amorphous Te13Ga11S76 / an ML model of a learned potential / density 3.0 g/cm³
LiSr2BiSe (Pc), 300 K / ML-r²SCAN / isotopically pure lattice thermal conductivity 1.6 W/(m K)
ordered Ga0.5Al0.5N (R3m), Al_i, in the growth environment that most promotes this defect / ML-r2SCAN+rVV10 with HSE06 band edges (remark: further charges may be stable) / formation energy with Fermi level in mid gap 6.5 eV
SrLaAgTeS2 (Cmcm) / ML-r2SCAN and r2SCAN+rVV10 / static dielectric constant 14
(110) Na2CdGeS4 surface (I-4) / ML-r2SCAN+rVV10 / ionization potential 5.8 eV
C7H4OCl2 (P21) / ML-r2SCAN+rVV10 / hole mass 6 m_e
interface of SrZr0.5Ti0.5O3 with K0.5Na0.5Nb0.5Sb0.5O3, (001) orientation, at the in-plane lattice constant of KTa0.5Nb0.5O3 / an ML model of a dielectric-dependent hybrid + spin-orbit coupling (remark: this method failed a lab check) / hole barrier from the first layer into the second 0.2 eV
Pd(001)/N-terminated Ta2N(11−21) (ε-Fe2N type) interface / ML-r2SCAN+rVV10 (remark: this method failed a lab check) / work of separation 3.2 J/m²
Ag3TaS4 (Pmn21), Ta migration by the vacancy mechanism, charge: 2, path: the easiest / ML-HSE06 on a learned potential's paths / migration barrier 1.2 eV
PuVF5 (C2/c) / ML-r2SCAN+U / formation energy -3.6 eV per atom
Ba4Tc3O10 (Cmce), Ba migration by the vacancy mechanism, charge: 2, path: the easiest / ML-r2SCAN+U on a learned potential's paths / migration barrier 1.9 eV
a-La2O3–Ta2O5–HfO2 (47.2 mol% La2O3, 38 mol% Ta2O5, 14.8 mol% HfO2) / ML-r2SCAN with HSE06's shift (remark: a learned potential made the glass; this method failed a lab check) / predicted Tauc gap 5.1 eV